Estimates, from a fitted model

# ML-estimated coefficient of thermal expansion [×10⁻⁶ K⁻¹]; ML-estimated volume per atom [Å³]; ML-estimated thermal conductivity [W/(m K)]; ML-estimated energy of formation [eV/atom]; ML-estimated rigidity modulus [GPa]
Sr3Cl2Se2 | 19.3, 29.5, 2.23, -2.55, 23
SScZr2 | 9.6, 20.1, 17.0, -1.11, 53
Ti5CoMn2Ge2 | 11.0, 14.71, 7.0, -0.51, 75